# Approximate values from a learned model for real and hypothetical materials (not simulated directly)

formula; symmetry; case; functional; remark; result
Zr; P6/mmm; single indium impurity atom; ML-r²SCAN; -; heat of solution from its element -0.85 eV
CaCdBe(SO4)F4; I-4m2; -; ML-HSE; -; electronic permittivity 2.34
Ca-Rh-Ir compound Ca2RhIr2; Immm; (112) slab; ML-r²SCAN; -; surface energy 1.38 J/m2
bismuth gold telluride BiAuTe; P3m1; -; ML-r2SCAN+rVV10; without LO-TO splitting; highest zone-center phonon frequency 122 cm-1
yttrium niobium selenide Y3NbSe6; Pnnm; -; ML-r2SCAN+rVV10; -; formation energy -1.89 eV/atom
Zn-Fe-Ir-Rh compound Zn4Fe4IrRh15; R-3m; -; ML-r²SCAN; -; plasma frequency 3.27 eV
calcium uranium oxide Ca2U2O7; Imma; -; ML-r2SCAN+U; -; mean electron effective mass 2.8 m_e
monolayer HfSe2 on ZrN(100); -; -; ML-r2SCAN+rVV10 with HSE06 band edges; this method failed a lab check; electron barrier 0.13 eV